Estimates, from a fitted model

For each compound: ML-estimated forbidden gap [electron-volts]; ML-estimated energy of formation [eV atom⁻¹]
P6_3/mmc LuZn3P3 = 0.95 -0.73
BaAg2GeSe3.6S0.4 = 1.65 -0.83
Sr0.06Zn0.94Se = 2.66 -0.92
Ga1.9Cu0.06S2.94 = 2.71 -0.99
KHg3SbO6 = 2.42 -1.09
Y2.7Gd0.3Ga5O12 = 5.05 -2.94
Hg0.88Zn0.12Se = 0.49 -0.28
Al0.5La0.5Sb = 0.44 -0.81
Cmcm RbGdZnS3 = 3.63 -1.76
TmMg3P3 = 1.41 -1.04
RbCd4In5Se12 = 1.70 -0.73
Cs7TmHfHg3Se10 = 2.04 -1.27
K3CoS3 = 1.67 -1.13
KBC4ClF9 = 6.19 -1.81
CrSiBO5 = 3.85 -2.75
K2W3Te2O14 = 3.70 -1.95